Output of a DFT surrogate for possibly hypothetical materials

ML-r²SCAN run on crystalline Ru3Zr/amorphous HfO2 (remark: a learned potential made the glass) finished: unrelaxed work of separation = 3.27 J/m²
ML-r²SCAN run on orthorhombic Li6LaZr3Te5Se6 (space group Imm2) finished: predicted band gap = 0.00 eV
ML-HSE06 with spin–orbit coupling run on interface of InAs with In0.25Ga0.75As0.0625Sb0.9375 (substrate: InP(001)) (remark: this method failed a lab check) finished: hole barrier from the first layer into the second = -0.76 eV
ML-r²SCAN run on orthorhombic intermetallic BaSrNiCu2 (space group Cmcm) finished: shear modulus = 15.6 GPa
ML-r2SCAN+rVV10 run on V2In3Ga3S8 (space group C2), temperature: 300 finished: mean lattice thermal conductivity with one isotope of each element at 300 K by the Boltzmann equation in r2SCAN = 0.96 W/(m K)
ML-r²SCAN run on monoclinic Bi2TeO4 (space group C2/c) finished: mean electron mass = 0.71 electron masses
ML-r²SCAN run on hexagonal lanthanum mercury sulfide La2HgS (space group P63/mmc) finished: predicted band gap = 0.00 eV
ML-HSE06 run on Cu2Ga2W3MoO16 (space group P1) finished: predicted band gap = 1.83 eV
ML-r²SCAN run on orthorhombic Rb6Ba2Ge53Pb5Cl4 (space group Pnma) finished: energy of formation = -0.25 eV per atom
ML-r²SCAN run on YAgTiO4 (space group P4/nmm) finished: static permittivity = 26.8
ML-r2SCAN+U run on cubic perovskite CsZnF3 (110) surface, from the bulk band edges finished: ionization potential = 8.02 eV
ML-HSE06 run on trigonal magnesium thorium nitride MgThN2 (space group P3m1) finished: predicted band gap = 3.14 eV
ML-r2SCAN, quasi-harmonic to first order run on monoclinic ordered Ba0.5Sr0.5BeBi2O5 (space group P21) finished: mean linear thermal expansion at 300 K by r2SCAN = 11.5 10⁻⁶/K
ML-r2SCAN+rVV10 run on tetragonal ReAt2NF2 (space group P4mm), absolute temperature 300 K finished: isotopically pure lattice thermal conductivity = 2.76 W/(m K)
ML-r²SCAN run on tetragonal intermetallic Ca5Nb4Ga (space group P4/mmm) finished: plasma frequency = 3.20 eV
ML-HSE06 with spin–orbit coupling run on interface of Hg0.4375Cd0.5625S with GaAs (substrate: Al0.3125Ga0.6875As(001)) (remark: this method failed a lab check) finished: electron barrier from the first layer into the second = 0.98 eV